Compound	Symmetry	Functional	Wavelength (dip in reflectance) [nm]
tetragonal Y2MgPd3Ge4	P-4m2	ML-DFT-r2SCAN	530
CaZrTaCo2	I-4m2	ML-DFT-r2SCAN	562
trigonal Ba3Sr9In2Ga4	P3m1	ML-DFT-r2SCAN	510
tetragonal Zr4ZnSi	P4/mcc	ML-DFT-r2SCAN	561